Rough figures, taken from calculations and perturbed at random

With approximate HSE06, we obtain for a N_O substitution next to Sr substituting for Hf in HfO2 [Pca21] a binding energy of the +2 complex of 2.03 eV.
Calculations on the Y-on-Al substitution with Y on the Al sublattice as its nearest neighbour in corundum (Al2O3) with approximate HSE06 yield a binding energy of the pair in charge state +2 of 0.16 eV.
With approximate HSE06, we obtain for the Sc_Hf substitutional defect with the Ta_Hf substitutional defect as its nearest neighbour in HfZrO4 [Pc] (an ordered alloy) a binding energy in the neutral charge state of 3.99 eV.
With approximate HSE06, we obtain for B on Si's site next to Si on N's site in β-Si3N4 (remark: B_Si–Si_N(0) can rearrange into a lower defect; B_Si–Si_N can rearrange into a lower defect) a neutral complex dissociation energy of 4.33 eV.
Calculations on a complex of the Ga-on-Si substitution and B occupying one C site at nearest-neighbour separation in 4H-SiC with approximate HSE06 yield a binding energy (attraction positive) for B_C(0) + Ga_Si(-1) → B_C–Ga_Si(-1) of 0.72 eV.
Calculations on the 1NN complex of a single B atom replacing Ga with In substituting for Ga in wurtzite GaN with approximate HSE06 yield a binding energy (positive if they attract) (between neutral defects) of 0.58 eV.
Calculations on the As_Si-As_Si pair in c-Si with approximate HSE06 yield a complex binding energy with E_F at the conduction band's bottom of 0.1 eV.
Calculations on C on Si's site next to S on O's site in alpha-quartz SiO2 [P3221] with approximate HSE06 (remark: C_Si–S_O can rearrange into a lower defect) yield an energy gain upon C_Si(0) + S_O(+1) → C_Si–S_O(+1) of 1.64 eV.
Calculations on the Cu_Ga substitutional defect and B at a site normally held by Ga side by side in zinc-blende GaAs [F-43m] with approximate HSE06 yield a fixed-charge binding energy (q = -1) of 0.62 eV.
With approximate HSE06, we obtain for Zn on Ga's site next to a vacancy of O in beta-Ga2O3 [C2/m] a E_B (neutral) of 2.04 eV.